compound; space group; case; theory; remark; result
RbGaTe2; I4/mcm; O on Te's site; ML-HSE; further charges may be stable; charge-state transition level (0/-) referenced to the VBM 1.78 eV
ZrCaBr6; Fm-3m, #225; -; ML-r²SCAN; -; m_h* 1.62 m0
GaCu2Ba2; Immm, #71; neutral v_{Ga}, Ga-rich growth conditions; ML-r²SCAN; -; ΔE_f 1.33 eV
a-Se-Sn-Ge (22 at.% Sn and 19 at.% Ge, balance Se); -; -; ML-r²SCAN+rVV10; a learned potential made the glass; per-atom formation energy -0.26 eV per atom
MnMg3Te4; P-43m, #215; -; ML-r²SCAN; -; low-frequency dielectric constant 7.7
interface of BaHfxGe1−xO3 (x = 0.75) with NaNbxSb1−xO3 (x = 0.75) (substrate: KSbO3(001)); -; -; an ML model of a dielectric-dependent hybrid + spin-orbit coupling; this method failed a lab check; conduction-band edge of NaNb0.75Sb0.25O3 above that of BaHf0.75Ge0.25O3 -2.32 eV
chalcopyrite AgGaTe2(110) covered by monoclinic MgWO4(110); -; -; ML-r²SCAN+rVV10; this method failed a lab check; work of separation (WoS) 0.34 J m-2
interface of AlSb with AlxGa1−xSb (x = 0.25) (substrate: GaSb(110)); -; -; ML-HSE06 + spin-orbit coupling; this method failed a lab check; valence-band edge of AlSb above that of Al0.25Ga0.75Sb -0.32 eV
SnHfS3; Pnma, #62; -; ML-r²SCAN; -; optical dielectric constant calculated with r2SCAN 8.00
TaNa2Cl6; P4/mnc, #128; -; ML-HSE; -; electronic dielectric constant 3.05
Mg3Ba2F10; C2/m, #12; O_{F}; ML-r²SCAN with HSE06 band edges; further charges may be stable; charge-state transition level (0/-) referenced to the VBM 4.43 eV
Nb5SrN9; P1, #1; Li_{i}; an ML model of the study of a defect (r²SCAN, against HSE06's band edges); further charges may be stable; ΔH_f of the defect at E_F = E_VBM + E_g/2 in its most favorable growth limit -0.26 eV